Surrogate-model predictions

monoclinic gallium oxide, Al on the Ga site paired with a F interstitial defect | estimated hybrid DFT (HSE06) (remark: shallow levels aren't counted) | charge-state transition level (1+/0) referenced to the VBM 0.58 eV